Surrogate-model predictions

crystal	symmetry	system	theory	remark	result
4H-SiC	-	gallium substituting for silicon next to molybdenum in place of one carbon atom	ML-HSE06	shallow levels aren't counted	0/-1 level relative to the VBM 2.74 eV
o-HfO2	Pca21	first-neighbour pair formed by the C_i defect and the I_O substitutional defect	ML-estimated HSE06	-	energy gain upon I_O(+1) + C_i(+4) → I_O–C_i(+5) -0.51 eV
Hf0.5Zr0.5O2 in hafnia's polar orthorhombic form, with Hf and Zr in alternate (001) planes	-	complex of Ga in place of one Zr atom and an extra, interstitial Be atom	ML-estimated HSE06	-	neutral complex dissociation energy 4.01 eV
zinc-blende InP	F-43m	Lu at an In site next to a Mo_In substitution	estimated HSE06	-	binding energy with pair and constituents neutral 0.08 eV
Al2O3	-	interstitially diffusing C in charge state 0, corundum	ML-predicted r2SCAN	-	migration barrier 2.7 eV
β-Si3N4	-	P_N-Zr_Si pair	estimated HSE06	-	binding energy at E_F = the conduction band's bottom -0.24 eV
rhombohedral perovskite LaAlO3	-	nearest-neighbor pair of a V_O vacancy and Sn at an Al site	ML-estimated HSE06	-	binding energy (positive if they attract) (Sn_Al(+1) + v_O(+2) → Sn_Al–v_O(+3)) -0.29 eV
zinc-blende GaP	F-43m	nearest-neighbor pair of interstitial C and substitutional Li on the Ga sublattice	surrogate HSE06	-	binding energy (positive if they attract) (between neutral defects) 2.68 eV
anatase TiO2	I41/amd	Ag on Ti's site next to Hf on Ti's site	estimated HSE06	shallow levels aren't counted	0/-1 charge-state transition energy above the VBM 1.15 eV
GeO2	P3121	+3 state of mobile interstitial W, α-quartz	surrogate r2SCAN	-	migration energy 1.46 eV
monoclinic ZrO2	-	nearest-neighbor pair of strontium at a zirconium site and barium replacing a zirconium atom	ML-HSE06	-	binding energy (positive if they attract) (Ba_Zr(0) + Sr_Zr(-2) → Ba_Zr–Sr_Zr(-2)) 0.93 eV
wurtzite AlN	-	C substituting for Al immediately neighbouring one C atom in place of a host Al atom	ML-estimated HSE06	shallow levels aren't counted	-2/-4 charge-state transition energy above the VBM 5.19 eV
zinc-blende SiGe	-	As_Ge-Mn_i complex, an ordered alloy	estimated HSE06	-	binding energy of the +2 complex -0.21 eV
beta-Ga2O3	C2/m	1NN complex of a single Te atom replacing O with Mn at an interstitial site	ML-estimated HSE06	shallow levels aren't counted	+5/+3 charge-state transition energy above the VBM 0.92 eV
c-BAs	-	extra, interstitial Na atom beside substitutional O on the As sublattice	ML-HSE06	-	pair binding energy for a Fermi level at the conduction band's bottom 1.37 eV
cubic Y2O3	Ia-3	S on O's site next to Te on O's site	ML-predicted HSE06	-	neutral-state association energy 0.56 eV